Machine-learning estimates (not first-principles results)

Calculations on RuPrGe2 (Cmcm, orthorhombic) with ML-r²SCAN yield an imaginary part of the dielectric function at 633 nm of 14.7. With ML-r²SCAN, we obtain for GaCuPd14 (Amm2, orthorhombic) an imaginary part of the dielectric function at 633 nm of 19.1. With ML-r²SCAN, we obtain for PtCuMnSr (P-4m2, tetragonal) an imaginary part of the dielectric function at 633 nm of 14.1. Calculations on Pd17Fe12 (I-43m, cubic) with ML-r²SCAN yield an imaginary part of the dielectric function at 633 nm of 24.2. With ML-r²SCAN, we obtain for Zr3InS6 (P2_1/m, monoclinic) an imaginary part of the dielectric function at 633 nm of 2.8. With ML-r²SCAN, we obtain for ZrTiSn2 (P4/mmm) an imaginary part of the dielectric function at 633 nm of 17.5. With ML-r²SCAN, we obtain for Rh9NbY2 (P4/mmm, tetragonal) an imaginary part of the dielectric function at 633 nm of 26.0. With ML-r²SCAN, we obtain for Ag3Mg7 (C2/m, monoclinic) an imaginary part of the dielectric function at 633 nm of 17.8.